Machine-learning estimates, not calculations

With surrogate r2SCAN+rVV10, we obtain for I4/mmm Bi2O2Se(112) on Fd-3m Ge(111) an ideal work of separation (W_sep) of 0.99 J/m².